FeSiAs3O11 displays an ML-estimated linear thermal expansion coefficient of 6.1 10⁻⁶/K.
The ML-estimated thermal expansion coefficient of KFeCr2O8 is of order 20 10⁻⁶ K⁻¹.
The ML-estimated linear thermal expansion coefficient of Sr2B2Nb3 is generally given as 8.1 10⁻⁶/K.
Inset: Sr2Pt3O8; ML-estimated linear coefficient of thermal expansion = 13.3 10⁻⁶/K.
FeTeSb    ML-estimated linear thermal expansivity    12.0 10⁻⁶/K